Output of a DFT surrogate for materials that may not exist (not calculations):

We ran ML-r²SCAN on the (111) surface of N5Ru2 [C2/c] and found that its vacuum work function is 4.48 eV.
We ran ML-r2SCAN+rVV10 on a tetragonal Cu2HgSiS4(001) slab [I-42m] and found that its surface energy is 0.52 J m-2.
We ran ML-r2SCAN+rVV10 on In(101) on LiCl(001) (rock salt structure) (remark: this method failed a lab check) and found that its interface separation energy is 0.25 J m-2.
When hexagonal intermetallic ThCu2 [P6_3/mmc] is calculated with ML-r²SCAN, the resistivity ρ at 300 K is 47 μΩ cm.